Surrogate-model predictions

- P6/mmm LaCu2(10-10) on Fm-3m Li2O(111): surrogate r²SCAN+rVV10 (remark: this method failed a lab check: work of separation) W_sep 0.75 J/m²